Properties predicted by machine learning for real and hypothetical materials (not simulated directly).

ML-r2SCAN+rVV10 gives Na3Cu15IrBr21 (R-3) a valence-band hole effective mass of 6.6 m_e.
ML-HSE06+D3 predicts that In₁₂Y₁₁PrS₃₆ (Pm, No. 6) (remark: 4f levels left out) has a predicted band-gap energy of 2.70 eV.
ML-DFT (r2SCAN) predicts that Ca₈TeSi₂O₁₄ (P-1, No. 2) (at 300 K) has a phonon thermal conductivity of the isotopically pure crystal of 1.73 W/(m K).
ML-r2SCAN+rVV10 gives Ca₃TeSe₂ (P-3m1, No. 164) a modulus of rigidity (G) of 33.9 GPa.
ML-DFT (r2SCAN) predicts that In₂Sc₅(01-15) surface (R-3m, No. 166) has a surface energy per unit area of 1.24 J/m².
ML-r2SCAN+rVV10 gives Rh(001) on TiAl-ended Ti3AlN(001) (antiperovskite structure) (remark: this method failed a lab check) a work of separation of 5.43 J/m².
ML-r2SCAN+rVV10 predicts that Ag₃SbSe₃ (R3c, No. 161) has a valence-band hole effective mass of 0.42 m_e.
ML-DFT (r2SCAN) predicts that Nb₃Sc₂Nd₃Ca₆O₂₁ (P2₁/c, No. 14) has a modulus of rigidity (G) of 85 GPa.
ML-r2SCAN+rVV10 predicts that AlCrLi₂S₄ (I-4, No. 82) has an average lattice thermal conductivity κ_L at room temperature without isotope scattering (Boltzmann transport equation, r2SCAN) of 13.4 W/(m K).
ML-hybrid DFT (HSE06) gives Sc3MoS2O9 (P1) a predicted band-gap energy of 2.95 eV.
ML-r2SCAN+rVV10 with HSE06 band edges gives C on As's site in MgSnAsP (I212121) (remark: further charges may be stable) a (+/0) level relative to the valence band maximum of 0.01 eV.
ML-DFT (r2SCAN) predicts that OsSn₆CdMg₃F₃₃ (P-1, No. 2) has an electron band mass of 6.1 m_e.
ML-DFT (r2SCAN) predicts that Cu₃Pd₂Ca (P6/mmm, No. 191) has a B_0 of 117 GPa.
ML-RPBE predicts that the (100) surface of Zn3BeS4 (P-43m) has a CO adsorption energy (RPBE) of -0.19 eV.
ML-r2SCAN, from the Fermi surface predicts that YCo3 (R-3m) has an average plasma frequency ω_p of 2.88 eV.
ML-DFT (r2SCAN) gives PtMo₆Ge (Pm-3, No. 200) a B_0 of 269 GPa.
ML-DFT (r2SCAN) predicts that InSiO₃(10-11) surface (P-31m, No. 162) (from the bulk band edges) has an E_vac − E_VBM of 6.94 eV.
ML-r2SCAN+rVV10 gives InAgFr₂Br₆ (Fm-3m, No. 225) a valence-band hole effective mass of 0.71 m_e.
ML-r2SCAN+rVV10 predicts that the cobalt(10-10)/single-layer WSSe (S side down) junction has an ideal work of separation (unrelaxed) of 1.12 J/m².
ML-r2SCAN+rVV10 gives cubic strontium sulfide (100) on top of trigonal hafnium diselenide (0001) (remark: this method failed a lab check) a work of separation of 0.34 J/m².
ML-r2SCAN+rVV10 predicts that a bilayer of Cu₂As₄S₃Cl₂ (remark: this method failed a lab check) has a work of separation of 0.351 J/m².
ML-DFT (r2SCAN) predicts that Ba2Ni4SbAs2 (I-4m2) has a predicted band-gap energy of 0.00 eV.
ML-r2SCAN+rVV10 with HSE06 band edges predicts that a monoclinic Ba₃P₁₄(010)/rhombohedral alumina(11-23) heterostructure, coincidence cell 3 has a valence band offset of Ba₃P₁₄ with respect to Al₂O₃ of 2.52 eV.
an ML model of a dielectric-dependent hybrid + SOC predicts that β-(AlₓGa₁₋ₓ)₂O₃ (x = 0.375)/β-Al₀.₅In₀.₂₅Ga₁.₂₅O₃, pseudomorphic on β-In₀.₅Ga₁.₅O₃(−201) (remark: this method failed a lab check) has a valence band offset of β-Al₀.₇₅Ga₁.₂₅O₃ with respect to β-Al₀.₅In₀.₂₅Ga₁.₂₅O₃ of -0.15 eV.